Source of all values: a machine-learned model estimating the named method's output, not calculations or measurements. Some random noise has been added.

Density functional theory with surrogate r2SCAN puts the minimum segregation energy (interface minus semiconductor interior, at the most favourable site) for the Ir/Si (110) interface with the W interstitial (remark: an idealized interface) at -2.6 eV.
This section concerns an interface between Re and Si (110) containing C on the Si sublattice (remark: an idealized interface), whose segregation energy (best interface site versus semiconductor bulk, negative values favour pile-up) in surrogate r2SCAN is about -0.3 eV.
The surrogate r2SCAN prediction for the segregation energy (minimum dopant energy over interface sites minus its energy within the semiconductor) of Pt at an interstitial site sitting between the Sr film and the Si (111) surface (remark: an idealized interface) is about -3.2 eV.
In the case of the YSb (rock salt)/Ge (100) heterointerface hosting a single Al interstitial (remark: an idealized interface), the segregation energy (negative when the best interface site is more stable than a site inside the semiconductor) from surrogate r2SCAN is about -1.9 eV.
Surrogate r2SCAN puts the interfacial segregation energy (energy at the preferred interface site, taking the semiconductor interior as zero) for an extra Ru atom between lattice sites at the interface of Ge (110) with an overlayer of Er3Si5 (remark: an idealized interface) at about -2.9 eV.
For N at a site normally held by Si at the interface that Si (111) forms with ScRu (remark: an idealized interface), surrogate r2SCAN gives the segregation energy per dopant atom as -3.11 eV.
In the case of the Ga-on-Ge substitution at the junction of amorphous Lu0.8Nb0.2O1.7 and Ge (100) (remark: an idealized interface; a learned potential made the glass), the segregation energy per dopant atom from surrogate r2SCAN is -0.58 eV.
With the surrogate r2SCAN functional, the minimum segregation energy (interface minus semiconductor interior, at the most favourable site) for Sn at a site normally held by Si located at the SiGe (100)/amorphous HfO1.22N0.52 boundary (remark: an idealized interface; a learned potential made the glass) works out to about 0.02 eV.
Using surrogate r2SCAN, we find that the segregation energy (final minus initial energy as the dopant leaves the semiconductor interior for the best interface site) for substitutional Al on the Si site located at the SiGe (100)/MoB boundary (remark: an idealized interface) is -1.1 eV.
For reference, the surrogate r2SCAN interface segregation energy (referenced to the dopant inside the semiconductor, negative if the best interface site attracts it) for the C interstitial at the buried interface of amorphous Lu2O3-covered Ge (100) (remark: an idealized interface; a learned potential made the glass) is -1.2 eV.
The bulk-to-interface segregation energy that surrogate r2SCAN assigns to the Zn_i defect at the interface of Si (110) with an overlayer of ErBi (relaxed from COD 1539423) (remark: an idealized interface) is -2.6 eV.
Q: What is the surrogate r2SCAN segregation energy for the TaAl3/Si (100) heterointerface hosting B on the Si sublattice (remark: an idealized interface)? A: about -1.1 eV.
For the Sn/Si (111) heterointerface hosting an interstitial W atom (remark: an idealized interface), we find the surrogate r2SCAN interfacial segregation energy to be -1.3 eV.
The surrogate r2SCAN result for the bulk-to-interface transfer energy (dopant energy at the best interface site minus that in the semiconductor) of an extra Na atom between lattice sites at the interface between Er and Si (111) (remark: an idealized interface) is about -1.48 eV.
The surrogate r2SCAN number for the bulk-to-interface segregation energy of an interface between Pt3In (relaxed from COD 9009698) and Si (110) containing interstitial Sc (remark: an idealized interface) is -2.3 eV.
